Surrogate-model predictions for possibly hypothetical materials (not first-principles results).

ML-r2SCAN+rVV10 run on rhombohedral InGeSe3 (space group No. 148), (0001) surface plane finished: ionization potential = 6.13 eV
ML-r2SCAN run on triclinic BaTiTlZn12Cu3S18 (space group No. 2) finished: electronic permittivity by r2SCAN = 6.94
ML-r2SCAN+rVV10 run on AgGaS2(101) (I-42d) covered by W(110) (Im-3m) (remark: this method failed a lab check) finished: work of separation = 2.44 J/m²
ML-HSE06 run on orthorhombic Ce2NCl2F (space group No. 72) finished: estimated band gap = 3.23 eV
ML-r2SCAN+rVV10 with HSE06 band edges run on F-43m CdSe(111)A on P63mc GaN(11-20) finished: valence offset (film less substrate) = 0.66 eV
ML-r2SCAN run on monoclinic Y4In2O9 (space group No. 12), (110) surface plane finished: ionization potential = 5.77 eV
ML-r2SCAN run on NdLu6ScO12 (space group Cm) finished: static dielectric constant = 13.7
ML-RPBE run on rhombohedral Sc4TeS2 (space group No. 166), (10-17) surface plane finished: adsorption energy of N by RPBE = -2.74 eV
ML-r2SCAN with HSE06 band edges run on orthorhombic antimony sesquioxide (Sb2O3) (space group No. 56), substitutional F impurity at the O site, in the growth that favours it most (remark: further charges may be stable) finished: formation energy with Fermi level in mid gap = -0.02 eV
ML-r2SCAN run on monoclinic GaIrO4 (space group No. 14) finished: formation energy = -1.34 eV/atom
ML-r2SCAN run on SrZrSiO5 (space group C2/c), (100) surface, from the bulk band edges finished: ionization potential = 6.71 eV
ML-r2SCAN+rVV10 with HSE06 band edges run on YNi2(110) (Fd-3m) contact to Li2O(111) (Fm-3m) (remark: this method failed a lab check) finished: electron barrier = 2.53 eV
ML-r2SCAN and r2SCAN+rVV10 run on monoclinic RhSbS4 (space group No. 12) finished: static dielectric constant = 13.8
ML-r2SCAN+rVV10 run on orthorhombic BeSb2S4 (space group No. 36) finished: electron effective mass = 0.52 m_e
an ML model of a dielectric-dependent hybrid + SOC run on interface of β-Ga2O3 with β-(Al0.625Ga0.375)2O3 on a (010) β-Al1.25In0.25Ga0.5O3 substrate (remark: this method failed a lab check) finished: electron barrier from the first layer into the second = 1.34 eV
ML-r2SCAN with HSE06's shift run on non-crystalline Si0.76In0.21Y0.03O0.664N0.811 (remark: a learned potential made the glass; this method failed a lab check) finished: estimated Tauc gap = 3.78 eV